Task: estimate the ML-r²SCAN+U and HSE06 result for Ba2VNbO6 (space group I4/mmm).
Answer: low-frequency dielectric constant 35.2

Q: What does ML-r²SCAN and r²SCAN+rVV10 give for CuC2H3MoO3·H2O (space group Pmn2_1)?
A: The low-frequency dielectric constant is 5.84.

Q: What does ML-r²SCAN give for GaBO3 (space group C2/m)?
A: The low-frequency dielectric constant is 9.0.

Task: estimate the ML-r²SCAN result for Mg4Ta2O9 (space group P-3c1).
Answer: low-frequency dielectric constant 12.1

Task: estimate the ML-r²SCAN result for CuCa4O5 (space group I-4m2).
Answer: low-frequency dielectric constant 18.2

Q: What does ML-r²SCAN+U and HSE06 give for RbYMo2O8 (space group P-3m1)?
A: The low-frequency dielectric constant is 7.4.

Task: estimate the ML-r²SCAN result for C18H10F4 (space group P-1).
Answer: low-frequency dielectric constant 3.68

Task: estimate the ML-r²SCAN and HSE06 result for Y3NCl6 (space group P-1).
Answer: low-frequency dielectric constant 8.6